Within ML-r2SCAN+rVV10, amorphous Al59Hf41 oxynitride with 23% N (remark: a learned potential made the glass) is found to have a formation energy of -2.94 eV/atom.
amorphous Ge27Te17As6In50 was studied in ML-r2SCAN+rVV10 (remark: a learned potential made the glass), where its formation energy equals -0.08 eV/atom.
amorphous Fe71Al23Ta6 (at.%) was studied in ML-r²SCAN (remark: a learned potential made the glass), where its formation energy equals 0.00 eV/atom.
Within ML-r2SCAN+rVV10, amorphous (SiO2)0.742(La2O3)0.258 (remark: a learned potential made the glass) is found to have a formation energy of -3.35 eV/atom.
Within ML-r2SCAN+rVV10, amorphous Ta58Ti27O4H11 (at.%, ρ = 1.536 g/cm³) (remark: a learned potential made the glass) is found to have a formation energy of -0.08 eV/atom.
amorphous (Y2O3)0.72(Nb2O5)0.28 was studied in ML-r2SCAN+rVV10 (remark: a learned potential made the glass), where its formation energy equals -3.59 eV/atom.
Within ML-r2SCAN+rVV10, amorphous Al43Zn27Si17La13 oxide (remark: a learned potential made the glass) is found to have a formation energy of -2.91 eV/atom.
amorphous Ni69P17N14 (at.%) was studied in ML-r²SCAN (remark: a learned potential made the glass), where its formation energy equals -0.15 eV/atom.
Within ML-r2SCAN+rVV10, amorphous Ge52Sb15S33 (at.%) (remark: a learned potential made the glass) is found to have a formation energy of -0.04 eV/atom.
amorphous Ta4Ge27Te28Se41 (at.%) was studied in ML-r2SCAN+rVV10 (remark: a learned potential made the glass), where its formation energy equals -0.13 eV/atom.
Within ML-r2SCAN+rVV10, amorphous As20P47Te11Se22 (at.%) (remark: a learned potential made the glass) is found to have a formation energy of 0.10 eV/atom.
amorphous Zr73Si22Ti5 oxide was studied in ML-r2SCAN+rVV10 (remark: a learned potential made the glass), where its formation energy equals -3.48 eV/atom.
melt-quenched amorphous Ti₀.₅₈Ta₀.₃₁Al₀.₀₆Zr₀.₀₅O₂.₁₂₅ was studied in ML-r2SCAN+rVV10 (remark: a learned potential made the glass), where its formation energy equals -3.21 eV/atom.
Within ML-r2SCAN+rVV10, amorphous Ta2O5–Nb2O5 (88 mol% Ta2O5, 12 mol% Nb2O5) (remark: a learned potential made the glass) is found to have a formation energy of -3.01 eV/atom.
amorphous (ZrO2)0.432(TiO2)0.314(HfO2)0.173(Y2O3)0.081 was studied in ML-r2SCAN+rVV10 (remark: a learned potential made the glass), where its formation energy equals -3.62 eV/atom.
Within ML-r2SCAN+rVV10, amorphous H37Si63 (ρ = 1.882 g/cm³) (remark: a learned potential made the glass) is found to have a formation energy of 0.20 eV/atom.
amorphous (ZnO)0.537(MgO)0.337(Ga2O3)0.053(SnO2)0.074 was studied in ML-r2SCAN+rVV10 (remark: a learned potential made the glass), where its formation energy equals -2.01 eV/atom.
amorphous Ge13Se47S40 (at.%) was studied in ML-r2SCAN+rVV10 (remark: a learned potential made the glass), where its formation energy equals -0.02 eV/atom.
amorphous Ti37Zr32Cu31 oxide was studied in ML-r2SCAN+rVV10 (remark: a learned potential made the glass), where its formation energy equals -2.99 eV/atom.
amorphous Ge67Te28S5 (at.%) was studied in ML-r2SCAN+rVV10 (remark: a learned potential made the glass), where its formation energy equals 0.11 eV/atom.
Within ML-r2SCAN+rVV10, amorphous Y41As19Se40 (at.%) (remark: a learned potential made the glass) is found to have a formation energy of -1.61 eV/atom.
amorphous Si0.84Ta0.16O0.41N1.11 was studied in ML-r2SCAN+rVV10 (remark: a learned potential made the glass), where its formation energy equals -1.54 eV/atom.
Within ML-r2SCAN+rVV10, amorphous Ta64H36 (at.%, ρ = 1.919 g/cm³) (remark: a learned potential made the glass) is found to have a formation energy of -0.02 eV/atom.
Within ML-r2SCAN+rVV10, amorphous SnO2–Ga2O3–In2O3 (74.2 mol% SnO2, 17.6 mol% Ga2O3, 8.2 mol% In2O3) (remark: a learned potential made the glass) is found to have a formation energy of -1.81 eV/atom.